crystal, method, conduction-band edge of the film above that of the substrate [eV]
OsSb2(010)/CdZnTe2(100) [zincblende (110)] heterojunction, ML-r2SCAN+rVV10 with HSE06 band edges, -0.7
ThCl4(001)/La4O4Se3(110) heterojunction, ML-r2SCAN+rVV10 with HSE06 band edges, 0.6
R-3c Al2O3(01-12) on Pn-3m SiC2N4(111), ML-r2SCAN+rVV10 with HSE06 band edges, 1.6
AgCl(100)/InGaAs2(001) [zincblende (100)] heterojunction, ML-r2SCAN+rVV10 with HSE06 band edges, 0.4